Properties predicted by machine learning for materials that may not exist

Y6In13GeBi4 (P6mm)
functional: ML-DFT (r2SCAN)
width of the hyperbolic region: 0.000 eV

La4Pd4Bi3Sb5 (P-4m2)
functional: ML-r2SCAN+rVV10
width of the hyperbolic region: 0.000 eV

Ti2Ni2Ir2ZnAl (P-4m2)
functional: ML-DFT (r2SCAN)
width of the hyperbolic region: 0.000 eV

Ca2La2RhPt2 (C2/m)
functional: ML-DFT (r2SCAN)
width of the hyperbolic region: 0.000 eV

BaCa2MgSc (P4/mmm)
functional: ML-DFT (r2SCAN)
width of the hyperbolic region: 0.000 eV

RhAl3 (P63/mmc)
functional: ML-DFT (r2SCAN)
width of the hyperbolic region: 0.000 eV

MgCu4 (Imma)
functional: ML-DFT (r2SCAN)
width of the hyperbolic region: 0.000 eV

LaNi2Mg (Pmma)
functional: ML-DFT (r2SCAN)
width of the hyperbolic region: 0.000 eV

Zr3Pd2Zn (P4mm)
functional: ML-DFT (r2SCAN)
width of the hyperbolic region: 0.000 eV

Rh2PtSn2 (P4/mbm)
functional: ML-DFT (r2SCAN)
width of the hyperbolic region: 0.000 eV

YNiRhB2C (I-4m2)
functional: ML-DFT (r2SCAN)
width of the hyperbolic region: 0.000 eV

Y5Cu4In (P4/mmm)
functional: ML-DFT (r2SCAN)
width of the hyperbolic region: 0.000 eV

Zr2Cu3Ga4 (Cmce)
functional: ML-DFT (r2SCAN)
width of the hyperbolic region: 0.000 eV

Sc2CuZn (P4mm)
functional: ML-DFT (r2SCAN)
width of the hyperbolic region: 0.000 eV

Sr2Ga4Sn3P6 (P-3m1)
functional: ML-r2SCAN+rVV10
width of the hyperbolic region: 0.000 eV

Ti2Re9Ge (P4/mmm)
functional: ML-DFT (r2SCAN)
width of the hyperbolic region: 0.000 eV